Rough figures, taken from calculations and perturbed at random.

The unrelaxed W$_{ad}$ obtained with approximate DFT-r2SCAN for a crystalline HfWC$_2$ gate electrode on a-HfO$_2$ (remark: a learned potential made the glass) is 1.90 J m⁻².
We report the approximate DFT-r2SCAN unrelaxed W$_{ad}$ for a BaMg gate electrode on a-HfSiO$_4$ (remark: a learned potential made the glass) as 2.3 J m⁻².
Method: approximate DFT-r2SCAN; property: unrelaxed W$_{ad}$; structure: a Cu$_3$Ru gate electrode on a-SiO$_2$ (remark: a learned potential made the glass); value: about 0.6 J m⁻².
For a largely disordered calcium gate electrode on a-Al$_2$O$_3$, interfacial oxygen 4.5 nm⁻² (remark: a learned potential made the glass), the unrelaxed W$_{ad}$ expected from approximate DFT-r2SCAN is about 2.92 J m⁻².
Within approximate DFT-r2SCAN, the unrelaxed W$_{ad}$ for a largely disordered IrMg gate electrode on a-HfO$_2$ (remark: a learned potential made the glass) comes to 3.9 J m⁻².
Evaluating the work per unit area to rigidly separate the interface for monolayer WSe2 on TaN(100) with approximate r2SCAN+rVV10 gives about 1.37 J m⁻².
As for the monolayer molybdenum disulfide/zinc(0001) interface, the work per unit area to rigidly separate the interface with approximate r2SCAN+rVV10 comes out at about 0.67 J m⁻².
For the monolayer bismuth oxyiodide/zinc(10$\bar{1}$0) interface, approximate r2SCAN+rVV10 gives the work per unit area to rigidly separate the interface as about 0.29 J m⁻².
Turning to a crystalline Hf$_3$WN$_4$ gate electrode on a-HfO$_2$, interfacial oxygen 4.5 nm⁻² (remark: a learned potential made the glass), the approximate DFT-r2SCAN unrelaxed W$_{ad}$ amounts to 5.59 J m⁻².
Question: For monolayer HfSe2 on TaSe2, what is the work per unit area to rigidly separate the interface in approximate r2SCAN+rVV10? Answer: 0.75 J m⁻².
Applied to a Pd$_3$Ca gate electrode on a-SiO$_2$ (remark: a learned potential made the glass), approximate DFT-r2SCAN gives the unrelaxed W$_{ad}$ as 1.5 J m⁻².
For a LaPt gate electrode on a-HfO$_2$ (remark: a learned potential made the glass), the approximate DFT-r2SCAN unrelaxed W$_{ad}$ is 3.00 J m⁻².
